Estimated by a model fitted to DFT

| compound | space group | system | method | remark | result |
|---|---|---|---|---|---|
| wurtzite AlN | - | Sn_Al substitution beside a Mg atom occupying an Al site | estimated HSE06 | shallow levels aren't counted | ε(+1/0) referenced to the valence band edge 0.23 eV |
| HfSiO4 | I41/amd | complex of a strontium atom occupying a hafnium site and zinc in place of one silicon atom | surrogate HSE06 | shallow levels aren't counted | ε(-2/-3) referenced to the valence band edge 2.22 eV |
| β-Ga2O3 | - | complex of W occupying one Ga site and the O_i defect at nearest-neighbour separation | surrogate HSE06 | shallow levels aren't counted | position of the +1/0 level above the VBM 2.96 eV |
| 3C-SiC | - | In_C-V_Si complex | surrogate HSE06 | - | reaction energy gain for In_C(0) + v_Si(0) → In_C–v_Si(0) 4.71 eV |